Estimates for ideal, clean interfaces

At the surrogate r2SCAN+rVV10 level, P-6m2 TaN(10-10) on R-3m KLaTe2(01-12) (remark: this method failed a lab check: work of separation) shows an ideal work of separation of 0.4 J/m^2.

According to surrogate r2SCAN+rVV10, 3C-Ag(110) covered by face-centered cubic Al(100) has an ideal work of separation of 2.03 J/m^2.

According to surrogate r2SCAN+rVV10, cubic SrTiO<sub>3</sub>(100) covered by tetragonal Y<sub>2</sub>BiO<sub>2</sub>(001) (remark: this method failed a lab check: work of separation) has an ideal work of separation of 2.88 J/m^2.

According to surrogate r2SCAN+rVV10, cubic BaZrO<sub>3</sub>(100) covered by monoclinic Ir<sub>4</sub>Si<sub>5</sub>(001) (remark: this method failed a lab check: work of separation) has an ideal work of separation of 1.96 J/m^2.

According to surrogate r2SCAN+rVV10, Pbam Ti9Se2(100) on Pm-3n Mo3Ge(110) has an ideal work of separation of 4.87 J/m^2.

At the surrogate r2SCAN+rVV10 level, orthorhombic Ag<sub>3</sub>Sn(001) covered by cubic HoTl(100) shows an ideal work of separation of 2.29 J/m^2.

At the surrogate r2SCAN+rVV10 level, monoclinic Ni<sub>3</sub>Sn<sub>4</sub>(100) covered by body-centered cubic Nb(110) shows an ideal work of separation of 3.37 J/m^2.

According to surrogate r2SCAN+rVV10, tetragonal Pt<sub>3</sub>Ge(112) covered by tetragonal V<sub>3</sub>B<sub>2</sub>(100) has an ideal work of separation of 5.16 J/m^2.

According to surrogate r2SCAN+rVV10, CsCl-type HoRh(110) covered by hexagonal Sc<sub>5</sub>Si<sub>3</sub>(10-10) has an ideal work of separation of 2.97 J/m^2.

According to surrogate r2SCAN+rVV10, MgCu2-type YNi<sub>2</sub>(111) covered by hexagonal Tc(10-10) has an ideal work of separation of 3.89 J/m^2.

At the surrogate r2SCAN+rVV10 level, I4/mmm ZrH2(101) on P-421c Pd4S(100) shows an ideal work of separation of 3.1 J/m^2.

At the surrogate r2SCAN+rVV10 level, B3 AlSb(111)A covered by rhombohedral MgTiO<sub>3</sub>(0001) shows an ideal work of separation of 1.21 J/m^2.

At the surrogate r2SCAN+rVV10 level, cubic CoSi(100) covered by cubic ScSe(100) shows an ideal work of separation of 1.92 J/m^2.

At the surrogate r2SCAN+rVV10 level, Rh(111) on SrMoO4(001) (scheelite structure) (remark: this method failed a lab check: a work of adhesion's change between two substrates) shows an ideal work of separation of 0.95 J/m^2.

According to surrogate r2SCAN+rVV10, cubic ZnS(111)A covered by hexagonal NiSb(0001) (remark: this method failed a lab check: work of separation) has an ideal work of separation of 2.12 J/m^2.

At the surrogate r2SCAN+rVV10 level, Im-3m Na(100) on Fm-3m YSe(100) shows an ideal work of separation of 0.45 J/m^2.

According to surrogate r2SCAN+rVV10, P-3m1 AgScSe2(10-14) on P4/nmm CaHBr(001) has an ideal work of separation of 0.35 J/m^2.

At the surrogate r2SCAN+rVV10 level, the ThO<sub>2</sub>(111) (fluorite structure)/Be(0001) interface (remark: this method failed a lab check: a work of adhesion's change between two substrates) shows an ideal work of separation of 1.04 J/m^2.

At the surrogate r2SCAN+rVV10 level, body-centered cubic Na(110) covered by orthorhombic Pd<sub>2</sub>B(101) shows an ideal work of separation of 1.74 J/m^2.

At the surrogate r2SCAN+rVV10 level, rhombohedral KLaO<sub>2</sub>(10-14) covered by hexagonal PdTe(0001) (remark: this method failed a lab check: work of separation) shows an ideal work of separation of 0.89 J/m^2.

At the surrogate r2SCAN+rVV10 level, α-BaCu<sub>2</sub>Se<sub>2</sub>(101) covered by cubic LaH<sub>2</sub>(111) (remark: this method failed a lab check: work of separation) shows an ideal work of separation of 1.42 J/m^2.

According to surrogate r2SCAN+rVV10, cubic TiIr<sub>3</sub>(111) covered by delafossite PtCoO<sub>2</sub>(0001) has an ideal work of separation of 6.41 J/m^2.

According to surrogate r2SCAN+rVV10, tetragonal CoPt(101) covered by cubic YbHg(110) has an ideal work of separation of 2.87 J/m^2.

At the surrogate r2SCAN+rVV10 level, Fm-3m Rb2S(110) on Pnma YScO3(001) shows an ideal work of separation of 0.92 J/m^2.

According to surrogate r2SCAN+rVV10, cubic K<sub>2</sub>O(111) covered by orthorhombic Ag<sub>3</sub>AsS<sub>4</sub>(010) has an ideal work of separation of 0.39 J/m^2.

At the surrogate r2SCAN+rVV10 level, orthorhombic HfTe<sub>5</sub>(010) covered by cubic PtSn<sub>2</sub>(111) shows an ideal work of separation of 0.34 J/m^2.

According to surrogate r2SCAN+rVV10, P3121 BiPO4(0001) on P63/mmc CaIn2P2(0001) has an ideal work of separation of 1.36 J/m^2.

At the surrogate r2SCAN+rVV10 level, orthorhombic Sr<sub>2</sub>Sn(001) covered by hexagonal WC(10-11) (remark: this method failed a lab check: work of separation) shows an ideal work of separation of 1.8 J/m^2.

At the surrogate r2SCAN+rVV10 level, Pm-3m FeNi3(100) on R-3c Al2O3(01-12) (remark: this method failed a lab check: work of separation) shows an ideal work of separation of 2 J/m^2.

According to surrogate r2SCAN+rVV10, tetragonal WO<sub>3</sub>(001) covered by orthorhombic Ir<sub>2</sub>Si(010) (remark: this method failed a lab check: work of separation) has an ideal work of separation of 0.95 J/m^2.

At the surrogate r2SCAN+rVV10 level, Pnma Cr3C2(001) on I-4 ZnAl2Te4(100) (remark: this method failed a lab check: work of separation) shows an ideal work of separation of 1.72 J/m^2.

According to surrogate r2SCAN+rVV10, zinc-blende AgI(110) covered by orthorhombic PdGe(101) (remark: this method failed a lab check: work of separation) has an ideal work of separation of 0.88 J/m^2.